Machine-learning estimates, not calculations

A complex of substitutional Pd on the Si sublattice and a C interstitial in diamond cubic Si in Fd-3m was studied in surrogate HSE06 (remark: shallow levels aren't counted), where its (0/-1) level measured from the valence band maximum equals 0.75 eV.
Within ML-estimated hybrid DFT (HSE06), Zr on Al's site next to interstitial vanadium (V, which isn't a vacancy) in θ-Al2O3 in C2/m (remark: shallow levels aren't counted) is found to have an ε(+/0) − E_v of 4.96 eV.
Within surrogate HSE06, an As_Mg substitution next to lithium on the magnesium site in rock-salt MgO (remark: shallow levels aren't counted) is found to have a transition level above valence band (+2/+1) of 2.52 eV.
The F_As-Cu_i complex in zinc-blende GaAs in F-43m was studied in ML-predicted HSE06 (remark: shallow levels aren't counted), where its transition level above valence band (+3/+1) equals 0.22 eV.
Carbon at an oxygen site next to an extra, interstitial sodium atom in monoclinic ZrO2 was studied in ML-HSE06 (remark: shallow levels aren't counted), where its ε(+5/+4) above the valence band maximum equals 2.71 eV.
As on Hf's site next to Lu on Hf's site in monoclinic HfO2 was studied in ML-estimated HSE06 (remark: shallow levels aren't counted), where its thermodynamic +1/0 level above the valence band equals 0.47 eV.
Within ML-HSE06, substitutional Re on the Si site next to Ge occupying one Si site in α-quartz SiO2 in P3221 (remark: shallow levels aren't counted) is found to have a E(+2/+1) − E_VBM of 1.69 eV.
Cd substituting for La in the first coordination shell of substitutional N on the O site in hexagonal La2O3 was studied in surrogate HSE06 (remark: shallow levels aren't counted), where its transition level for +6/+4 relative to the VBM equals 0.65 eV.
Ti substituting for W and P substituting for Se on neighbouring sites in 2H-WSe2 was studied in ML-predicted HSE06 (remark: shallow levels aren't counted), where its ε(0/-1) referenced to the valence band edge equals 0.29 eV.
O on In's site next to Si on In's site in bixbyite In2O3 was studied in ML-HSE06 (remark: shallow levels aren't counted), where its ε(+4/+3) − E_V equals 0.04 eV.
Within surrogate HSE06, a K_Sn substitution paired with P at an O site in romarchite (SnO) (remark: shallow levels aren't counted) is found to have a 0/-1 charge-state transition energy above the VBM of 0.45 eV.
Within ML-predicted HSE06, one Mo atom in place of a host Al atom paired with Cl at a site normally held by N at nearest-neighbour distance in wurtzite AlN (remark: shallow levels aren't counted) is found to have a ε(+3/+2) referenced to the valence band edge of 1.91 eV.
Cu substituting for Ga next to F in place of one O atom in β-Ga2O3 was studied in ML-HSE06 (remark: shallow levels aren't counted), where its ε(+1/0) − E_V equals 1.19 eV.
Sr on Si's site next to a vacancy of N in β-Si3N4 was studied in ML-estimated HSE06 (remark: shallow levels aren't counted), where its thermodynamic charge transition level (+2/+1) from the valence band equals 0.54 eV.
Within surrogate HSE06, the Al_Ge-O_Ge pair in diamond-cubic Ge in Fd-3m (remark: shallow levels aren't counted) is found to have a location of ε(+1/0) above the valence band edge of 0.34 eV.
Within surrogate HSE06, Al on B's site next to Cd on B's site in bulk hexagonal BN (remark: shallow levels aren't counted) is found to have a ε(0/-1) above the valence band maximum of 2.05 eV.
Within surrogate HSE06, the nearest-neighbour pair of a single W atom replacing Hf and the Y_Hf substitutional defect in hafnon, HfSiO4 (remark: shallow levels aren't counted) is found to have a -1/-2 level relative to the VBM of 5.93 eV.
Within ML-HSE06, the B-on-Ge substitution next to the Hf-on-Ge substitution in quartz-type GeO2 (remark: shallow levels aren't counted) is found to have a ε(+1/0) above the valence band maximum of 0.79 eV.
A nearest-neighbor pair of a Be_i interstitial and magnesium at a tin site in cassiterite (SnO2) was studied in ML-predicted HSE06 (remark: shallow levels aren't counted), where its transition level above valence band (+1/0) equals 0.35 eV.
Within surrogate HSE06, Ti occupying one Zr site in the first coordination shell of the Li_Zr substitutional defect in zircon, ZrSiO4 (remark: shallow levels aren't counted) is found to have a transition level above valence band (+1/0) of 0.44 eV.
The first-neighbour pair formed by a single Cd atom replacing Ga and one Cl atom in an interstitial position in hexagonal GaN was studied in estimated HSE06 (remark: shallow levels aren't counted), where its +1/0 level, VBM-referenced equals 0.1 eV.
Within ML-estimated HSE06, interstitial Cr next to interstitial O in rutile (TiO2) (remark: shallow levels aren't counted) is found to have a E(+5/+4) − E_VBM of 0.39 eV.
Within estimated HSE06, a nearest-neighbor pair of a F interstitial and Ge at an In site in InGaZnO4 in P2/m (an ordered alloy) (remark: shallow levels aren't counted) is found to have a thermodynamic +2/+1 level above the valence band of 0.07 eV.
Within ML-HSE06, the nearest-neighbour pair of a vacancy left by a missing Ga atom and a single As atom replacing P in zinc-blende GaP (remark: shallow levels aren't counted) is found to have a transition level above valence band (0/-1) of 0.51 eV.